Machine-learning estimates, not calculations

ML-DFT-HSE06 run on HfO2 in Pca21, Al on Hf's site next to Sr on Hf's site (remark: shallow levels aren't counted) finished: charge-state transition level (0/-) referenced to the VBM = 0.97 eV